Ta-Te-Ti-Nb-O glass (cation ratio Ta:Te:Ti:Nb = 52:24:16:8) was studied in ML-r²SCAN with HSE06's shift (remark: a learned potential made the glass; this method failed a lab check), where its predicted Tauc gap equals 4.1 eV.

crystalline Au3Ta/a-ZrO2 was studied in ML-r²SCAN (remark: a learned potential made the glass), where its unrelaxed work of separation equals 2.3 J/m².

MgFeO2 (space group P21/c) was studied in ML-r²SCAN+U and HSE06, where its electronic permittivity equals 3.9.

The (01-15) face of Mn5PtRh4 (space group R-3m, no. 166) was studied in ML-r²SCAN, where its surface energy equals 2.2 J/m2.

Within ML-r²SCAN with HSE06 band edges, CaAg on GaP(001) (remark: this method failed a lab check) is found to have an electron barrier of 0.8 eV.

single-layer SnSe/Al(110) was studied in ML-r²SCAN+rVV10 with HSE06 band edges (remark: this method failed a lab check), where its electron barrier equals 0.6 eV.

Within ML-r²SCAN, a V_O^{0} center in As2Co2O7 (space group P2_1/c, no. 14) (O-rich) is found to have a formation energy of 1.9 eV.

Within ML-HSE, C14H12MgN4O5S2 (space group C2/c, no. 15) is found to have a predicted band gap of 3.5 eV.